These calculated values have been blurred a little, so none is exact

h-BN [P63/mmc], substitutional silicon on the boron sublattice paired with a hydrogen interstitial | approximate HSE06 | +2/0 level relative to the VBM 0.72 eV
bixbyite In2O3, vacant In site immediately neighbouring substitutional Mg on the In site | approximate HSE06 | 0/-1 thermodynamic level (from VBM) 1.54 eV